Estimated by a model fitted to DFT

| Formula | Theory | Remark | Result |
|---|---|---|---|
| Na(110) coating on CrB-type NbB(111) | ML-estimated r²SCAN+rVV10 | this method has passed no lab check, and failed one on pairs that react | work of separation (WoS) 1.32 J/m² |
| orthorhombic ZrSi(010) grown on rhombohedral AgInO2(01-12) | ML-estimated r²SCAN+rVV10 | this method failed a lab check: work of separation | work of interfacial separation 1.43 J/m² |
| orthorhombic Cu2GeTe3(010) grown on ferroelectric orthorhombic ZrO2(110) | ML-estimated r²SCAN+rVV10 | this method failed a lab check: work of separation | work of interfacial separation 0.61 J/m² |
| Mg(0001) on LiNbO3(11−20) (lithium niobate structure) | ML-estimated r²SCAN+rVV10 | this method failed a lab check: a work of adhesion's change between two substrates | work of separation (WoS) 1.14 J/m² |
| cubic ScPtSb(110) grown on tetragonal CuAlS2(110) | ML-estimated r²SCAN+rVV10 | - | work of interfacial separation 1 J/m² |
| bcc Mo(110) grown on α-BiNbO4(010) | ML-estimated r²SCAN+rVV10 | this method failed a lab check: work of separation | work of interfacial separation 1.51 J/m² |
| cubic Ir(100) grown on rutile IrO2(110) | ML-estimated r²SCAN+rVV10 | - | work of interfacial separation 2.97 J/m² |
| Cu(111) coating on Al-terminated 211 MAX-type Ta2AlC(0001) | ML-estimated r²SCAN+rVV10 | this method has passed no lab check, and failed one on pairs that react | work of separation (WoS) 3.43 J/m² |
| Pnma TlF3(101) on Fm-3m SnTe(111) | ML-estimated r²SCAN+rVV10 | - | work of interfacial separation 1.92 J/m² |
| monoclinic PaOBr3(10-1) grown on monoclinic NdS2(100) | ML-estimated r²SCAN+rVV10 | - | work of interfacial separation 0.5 J/m² |
| P42/m PdS(001) on I4/mmm Ba2ZrO4(001) | ML-estimated r²SCAN+rVV10 | - | work of interfacial separation 1.1 J/m² |
| hexagonal NiAs(10-10) grown on tetragonal SrS2(001) | ML-estimated r²SCAN+rVV10 | this method failed a lab check: work of separation | work of interfacial separation 1.07 J/m² |
| Fm-3m BaSe(100) on Fm-3m CdF2(111) | ML-estimated r²SCAN+rVV10 | - | work of interfacial separation 0.59 J/m² |
| rhombohedral MgTiO3(0001) grown on monoclinic ZnV2O6(201) | ML-estimated r²SCAN+rVV10 | - | work of interfacial separation 1.11 J/m² |
| pyrochlore Bi2Ru2O7(111) grown on B2 TbMg(100) | ML-estimated r²SCAN+rVV10 | - | work of interfacial separation 4.93 J/m² |
| hexagonal SrAg5(11-21) grown on tetragonal TiGa3(112) | ML-estimated r²SCAN+rVV10 | - | work of interfacial separation 1.87 J/m² |